1. crystalline Zr₃Mo/amorphous HfO₂ stack, interfacial oxygen 7 nm⁻²: ML-r²SCAN (remark: a learned potential made the glass) unrelaxed work of separation 3.17 J/m²
2. Y3Cu3Sb4 (I-43d), C on Sb's site: ML-r²SCAN with HSE06 band edges (remark: further charges may be stable) transition level above valence band (0/-1) 0.06 eV
3. LaGa₂(0001)/Ca₄Sb₂O(001): ML-r²SCAN+rVV10 (remark: this method failed a lab check) work of separation 1.18 J/m²
4. RuAl(110)/ZnSnAs₂(110): ML-r²SCAN+rVV10 (remark: this method failed a lab check) work of separation 2.49 J/m²
5. Co₇CuSi₇P₈ (#156): ML-r²SCAN bulk modulus 175 GPa
6. PtNi₇Bi₂Sb₆ (101̄0) surface (#164): an ML model of the study of adsorption in HSE06+D4 (starting from r²SCAN's structures) adsorption energy of OH by HSE06+D4 0.22 eV
7. glassy (WO₃)₀.₅₆(SnO₂)₀.₃₉(ZrO₂)₀.₀₅: ML-r²SCAN+rVV10 (remark: a learned potential made the glass) Young's modulus 58 GPa
8. YP(100)/rhombohedral BaTiO₃(112̄0): ML-r²SCAN+rVV10 (remark: this method failed a lab check) work of separation 1.01 J/m²
9. Mn in Cu at 500 K: ML-r²SCAN free energy of segregation to grain boundaries -0.24 eV
10. Fm-3m ScSe(100) on I-42d CaGeN2(001): ML-r²SCAN+rVV10 with HSE06 band edges (remark: this method failed a lab check) electron barrier 1.79 eV
11. LaMg₇MnIn₁₁ (#123): ML-r²SCAN bulk modulus 49.1 GPa
12. Na₂PdV₂O₇ (#15): ML-r²SCAN+rVV10 (remark: without LO-TO splitting) top optical phonon 947 cm-1